crystal  space group  functional  plasmonic quality factor −ε1/ε2 at 633 nm
SiVZn  No. 67  ML-DFT-r2SCAN  0.01
Zr5Cr2  C2/c  ML-DFT-r2SCAN  0.08
BaRhNiBi2  P21/m  ML-r²SCAN+rVV10  0.25
HfTa8Pd2  C2/m  ML-DFT-r2SCAN  0.33
In6La3Sn2Y3  No. 1  ML-DFT-r2SCAN  0.06
AlMn2Pd5  No. 123  ML-DFT-r2SCAN  0.14
Ag7Co2Fe3Pt6  No. 123  ML-DFT-r2SCAN  0.51
U6Rh16Al7  Fm-3m  ML-DFT-r2SCAN  0.07
CGa2NaRu2  No. 123  ML-DFT-r2SCAN  0.03
Pr3Mg2In27S4  R32  ML-DFT-r2SCAN  0.60
CoLaPt4  No. 191  ML-DFT-r2SCAN  0.19
RhCuGa2  Cmcm  ML-DFT-r2SCAN  0.04
Ag6CaTh5  No. 71  ML-DFT-r2SCAN  0.51
AlTe3  No. 139  ML-DFT-r2SCAN  0.34
MnPd15Au4  P4/mmm  ML-DFT-r2SCAN  0.60
TaGa3  I4/mmm  ML-DFT-r2SCAN  0.00
Gd3OSc2Se3Y  No. 139  ML-r²SCAN+rVV10  0.28
CaIr2SrZn  No. 44  ML-DFT-r2SCAN  0.03
AlLa4  No. 87  ML-DFT-r2SCAN  0.53
Au3Ga4La2Sn  No. 115  ML-DFT-r2SCAN  0.08
Al2PtSr  No. 63  ML-DFT-r2SCAN  0.52
MgTi4Rh5  I4/m  ML-DFT-r2SCAN  0.00
Dy2Te4Zr  No. 12  ML-r²SCAN+rVV10  0.00
Ag3Au4Pt  No. 139  ML-DFT-r2SCAN  0.93
CuRu3Ta2  No. 123  ML-DFT-r2SCAN  0.00
N12ReSc4Y7  No. 156  ML-DFT-r2SCAN  0.00
Ca2Rh2Ag  P1  ML-DFT-r2SCAN  0.08
GaMg2Pd2Sc  No. 26  ML-DFT-r2SCAN  0.55
CoCu9Ir2Mn15Nb6  No. 72  ML-DFT-r2SCAN  0.04
Li2Ca3N6  Pmma  ML-DFT-r2SCAN  1.09
Sc6Se3Te  No. 11  ML-r²SCAN+rVV10  0.14
Ag3MgZn2  No. 123  ML-DFT-r2SCAN  1.92